Surrogate-model predictions

Compound & Symmetry & System & Theory & Remark & (1+/0) CTL above the VBM [eV] \\
\hline
C & #227 & defect pair of substitutional N and a Cu interstitial defect (N_C–Cu_i) & ML-predicted HSE06 & shallow levels aren't counted & 1.8 \\